Approximate values from a learned model for materials that may not exist (not first-principles results):

[ML-r2SCAN on a learned potential's paths] M'-gadolinium orthotantalate, O diffusion via vacancies, ion charge: -2, path: the easiest: migration energy barrier = 0.92 eV
[ML-r2SCAN+rVV10] Zr3Al3C5 (0001) on an InAs (111)A substrate (remark: this method failed a lab check): work of separation (WoS) = 1.83 J m-2
[ML-r2SCAN+rVV10] Co2 Li1 Mn2 Sb2(001) surface (#47): specific surface energy = 0.81 J m-2
[ML-r2SCAN] Ca1 Nb1 Se7 Si2 (#5): shear modulus of elasticity = 14.8 GPa
[ML-r2SCAN+rVV10 with HSE06 band edges] SiO2 (001) (P4_12_12) covered by TiSb2 (112) (remark: this method failed a lab check): φ_Bn = 3.11 eV
[ML-HSE06] Pd3(SO3)3·H2O (P-1): estimated VBM–CBM gap = 2.87 eV
[an ML model of a dielectric-dependent hybrid + spin-orbit coupling] SrZr0.25Hf0.75O3/KTa0.75Nb0.25O3, pseudomorphic on CaTiO3(001) (remark: this method failed a lab check): valence band offset of SrZr0.25Hf0.75O3 with respect to KTa0.75Nb0.25O3 = -0.03 eV
[ML-r2SCAN] Br4 La3 Np1 O4 (#25): effective mass of holes = 24.6 m₀
[ML-r2SCAN] a-(Nb2O5)0.504(ZrO2)0.496 (remark: a learned potential made the glass): DC dielectric constant = 23.1
[ML-r2SCAN] Zr3TlSi (Pm-3m), (310) surface: specific surface energy = 1.59 J m-2
[ML-r2SCAN+rVV10] Pt4Te3Se5 (R3): bulk modulus K = 55 GPa
[ML-r2SCAN] Al3 O8 Sn2 Y1 (#157) (remark: without LO-TO splitting): ω_max(Γ) = 868 cm^-1
[an ML model of a dielectric-dependent hybrid + spin-orbit coupling] Ba0.5Pb0.5Zr0.5Sn0.5O3/KNbO3 on KTaO3(001) (remark: this method failed a lab check): valence band offset of Ba0.5Pb0.5Zr0.5Sn0.5O3 with respect to KNbO3 = 0.40 eV
[ML-r2SCAN+rVV10] a-(Ta2O5)0.457(Y2O3)0.267(SiO2)0.276 (remark: a learned potential made the glass): mass density (ρ) = 6.39 g/cm3
[ML-r2SCAN with HSE06 band edges] HfSn on an O-terminated diamond (110) substrate (remark: this method failed a lab check): φ_Bn = 3.09 eV
[ML-r2SCAN+rVV10] Ba3 Sb4 Se1 (#140), neutral Se vacancy (VSe), at the Se-rich extreme: defect formation enthalpy ΔH_f = 4.18 eV
[ML-r2SCAN] Ca1 Ge1 Te1 Th1(100) surface (#123): electron work function = 3.57 eV
[ML-r2SCAN+rVV10] Cu3 Ni1 Pd1 Se8 (#10) (remark: without LO-TO splitting): ω_max(Γ) = 264 cm^-1
[ML-r2SCAN+U and HSE06] Dy2FeMnO6 (P21/c): electronic contribution to the dielectric constant = 5.03
[ML-r2SCAN] Cs4Rb2Sn21Au36 (Aea2), (100) surface: electron work function = 2.82 eV
[ML-HSE06] Ac1 K1 O8 Sn3 (#8): estimated VBM–CBM gap = 3.62 eV
[ML-r2SCAN+rVV10] Pm-3n Nb3Sn(110) on P63/mmc AgCoO2(0001) (remark: this method failed a lab check): work of separation (WoS) = 3.97 J m-2
[ML-r2SCAN] a-SiO2/(Ca,U)O_x/a-HfO2 (Ca:U = 50:50 in the interlayer) (remark: a learned potential made the glass; this method failed a lab check; the HfO2 is largely crystalline): threshold voltage shift = -0.382 V
[ML-r2SCAN] MgLa on a ZnSe (001) substrate: γ_int = -2.66 J m-2
[ML-DD-RSH-CAM with spin-orbit coupling] Ac2 Cd1 O4 (#61): estimated VBM–CBM gap = 4.07 eV
[ML-r2SCAN] double perovskite barium zinc tungstate: isotopically pure average lattice thermal conductivity at room temperature (r2SCAN, BTE) = 4.5 W/mK
[ML-r2SCAN] Ag1 Al3 Sc3 Si2 (#189): estimated VBM–CBM gap = 0.00 eV
[ML-r2SCAN+rVV10] δ-NbN (100) on a MoP (10-10) substrate (remark: this method failed a lab check): work of separation (WoS) = 2.30 J m-2
[ML-r2SCAN] Al4 Cu2 Li1 (#166): shear modulus of elasticity = 59 GPa
[ML-r2SCAN] Ca2 Ga1 V1(001) surface (#11): specific surface energy = 0.52 J m-2
[ML-r2SCAN] Sc2PtAu (Fm-3m): shear modulus of elasticity = 37.9 GPa
[ML-r2SCAN+rVV10 with HSE06 band edges] perovskite CaSnO3 (010) on top of CuInS2 (110): valence band offset of CaSnO3 with respect to CuInS2 = -2.32 eV